Estimates, from a fitted model

Columns: ML-estimated temperature of fusion [K]; ML-estimated Debye θ [kelvin]
potassium aluminum oxide KAl3O5 1800 594
rubidium cadmium silver chloride Rb12Cd4Ag3Cl23 770 166
cesium tin iodide CsSn2I5 640 108
SnCl4 290 135
Fe7Si3 1600 564
Cu7As6Br2O27 1000 345
Zn2Pb intermetallic 520 171
ErZn4 intermetallic 1200 304
Sr7As2 1200 167
Ga2Si2Se7 (P4_12_12) 1000 221
magnesium sulfide Mg7S12 1300 441
Gd2CuSe3I 1500 189
Er6Ru2Zr intermetallic 1300 187
TiV2 intermetallic 1700 293
rubidium praseodymium iodide Rb3PrI6 880 104
strontium gallium oxide Sr5Ga6O14 1900 386
Ga16Ni7Pd6 intermetallic 1100 320
HfSbPd 1700 209
manganese scandium oxide MnSc2O4 2300 576
rhodium barium oxide Rh3Ba2O2 (R-3m) 1600 242
gallium silicide GaSi2 830 420
Ba5Ga9 intermetallic (R-3m) 1200 220
Rb2Ge8O17 1500 429
titanium copper fluoride TiCu2F8 880 343
F3P (Pnma) 190 165
H2CO3 300 318
SmF2 1600 317
vanadium hydride VH5 410 457
Dy2P3H21 430 314
NdP2Pt 1800 302
As0.98Sb0.02F5 220 172
europium iron oxide Eu2Fe8O15 1800 483